A fitted model's guesses (not calculations):

amorphous Sn32In32Si22W14 oxide was studied in ML-r²SCAN+rVV10 (remark: a learned potential made the glass), where its Young's modulus equals 89 GPa.

amorphous Si67Al16Ca9Ge8 oxide was studied in ML-r²SCAN+rVV10 (remark: a learned potential made the glass), where its Young's modulus equals 68 GPa.

Within ML-r²SCAN+rVV10, amorphous Ca56Nb40As4 oxide (remark: a learned potential made the glass) is found to have a Young's modulus of 72 GPa.

amorphous Mg29.1Zr12.1La2.2O56.6 was studied in ML-r²SCAN+rVV10 (remark: a learned potential made the glass), where its Young's modulus equals 126 GPa.

amorphous Ni67C22Zr11 at 2.281 g/cm³ was studied in ML-r²SCAN+rVV10 (remark: a learned potential made the glass), where its Young's modulus equals 161 GPa.

Within ML-r²SCAN+rVV10, amorphous hafnium-hydrogen (42 at.% Hf and 58 at.% H, mass density 1.848 g cm⁻³) (remark: a learned potential made the glass) is found to have a Young's modulus of 118 GPa.

Within ML-r²SCAN+rVV10, amorphous Al18.6Hf11.7Si6.2O63.6 (remark: a learned potential made the glass) is found to have a Young's modulus of 134 GPa.

amorphous Ta21.6Sr12.2O66.2 was studied in ML-r²SCAN+rVV10 (remark: a learned potential made the glass), where its Young's modulus equals 72 GPa.

amorphous germanium-arsenic-tellurium-selenium (23 at.% Ge, 20 at.% As, 12 at.% Te and 45 at.% Se) was studied in ML-r²SCAN+rVV10 (remark: a learned potential made the glass), where its Young's modulus equals 19 GPa.

Within ML-r²SCAN+rVV10, amorphous Ti19.9Zr8.9La5.5O65.8 (remark: a learned potential made the glass) is found to have a Young's modulus of 118 GPa.

amorphous Sr45Ga21Ge18Sn16 oxide was studied in ML-r²SCAN+rVV10 (remark: a learned potential made the glass), where its Young's modulus equals 70 GPa.

amorphous iron-boron-phosphorus (23 at.% Fe, 37 at.% B and 40 at.% P) was studied in ML-r2SCAN meta-GGA (remark: a learned potential made the glass; the modulus is about 15% above a fully relaxed glass's), where its Young's modulus equals 155 GPa.

amorphous Al17Si14.8Hf4.3O63.8 was studied in ML-r²SCAN+rVV10 (remark: a learned potential made the glass), where its Young's modulus equals 103 GPa.

Within ML-r²SCAN+rVV10, amorphous Ta59Al21Nb12Te8 oxide (remark: a learned potential made the glass) is found to have a Young's modulus of 87 GPa.

amorphous Sb31Ge40As29 was studied in ML-r²SCAN+rVV10 (remark: a learned potential made the glass), where its Young's modulus equals 45 GPa.

Within ML-r2SCAN meta-GGA, amorphous cobalt-lanthanum-tantalum-phosphorus (74 at.% Co, 14 at.% La, 7 at.% Ta and 5 at.% P) (remark: a learned potential made the glass; the modulus is about 15% above a fully relaxed glass's) is found to have a Young's modulus of 96 GPa.

Within ML-r²SCAN+rVV10, amorphous Ge52In18Te30 (remark: a learned potential made the glass) is found to have a Young's modulus of 46 GPa.

Within ML-r²SCAN+rVV10, amorphous zinc-antimony-selenium (8 at.% Zn, 40 at.% Sb and 52 at.% Se) (remark: a learned potential made the glass) is found to have a Young's modulus of 23 GPa.

amorphous Si17.6Te13.4Ca3.4O65.5 was studied in ML-r²SCAN+rVV10 (remark: a learned potential made the glass), where its Young's modulus equals 54 GPa.

amorphous Ga10Ge11Se25Te54 was studied in ML-r²SCAN+rVV10 (remark: a learned potential made the glass), where its Young's modulus equals 20 GPa.

Within ML-r²SCAN+rVV10, amorphous Si:H (59 at.% Si and 41 at.% H, mass density 2.652 g cm⁻³) (remark: a learned potential made the glass) is found to have a Young's modulus of 136 GPa.

amorphous Zn47.8B8.4O10.5N33.3 was studied in ML-r²SCAN+rVV10 (remark: a learned potential made the glass), where its Young's modulus equals 92 GPa.

amorphous Si74W22B4 oxide was studied in ML-r²SCAN+rVV10 (remark: a learned potential made the glass), where its Young's modulus equals 51 GPa.

Within ML-r2SCAN meta-GGA, amorphous Fe75B17P8 (remark: a learned potential made the glass; the modulus is about 15% above a fully relaxed glass's) is found to have a Young's modulus of 168 GPa.